Estimates, from a fitted model

ML-estimated energy gap [eV]:
SbO: 2.00
Li₀.₉Na₀.₁MnAs (#129): 0.96
Er₂Cu₂GeO₇: 2.56
MnNa₁.₈₆O₂SSeSr₂: 2.31
Nb₂SiS₄: 0.82
TlSBr: 2.19
Al1.95Ga0.05O3: 8.48
Na₂MnGe₁.₉₈Sn₀.₀₂Se₆: 1.93
RbCaBi: 0.64
Li₀.₁₇Ag₀.₈₃GaSe₂ (#122): 1.91
NdClWO₄ (#12): 3.81
Sn₀.₁₄Te₀.₃₅Pb₀.₆₅Se₀.₈₆: 0.46
Hf0.16Zr0.84O2: 5.18
B₀.₉₅Te₀.₀₅: 1.96
Mo₀.₄₅W₀.₅₅S₁.₄₄Se₀.₅₆: 1.85
SbTeBr: 1.35
CsAuN₃: 2.80
Bi2CoMnO6: 1.29
Zr₀.₈₁Ti₀.₁₉S₃: 1.67
Ca2MgAs2: 1.74
SrCsCl3: 7.78
Rb₆Al₂Pt₃Cl₂₄: 2.11
NaMg₂H₇Fe: 2.62
Cs₄Bi₁.₉₂Mo₀.₀₈CdCl₁₂ (#166): 2.96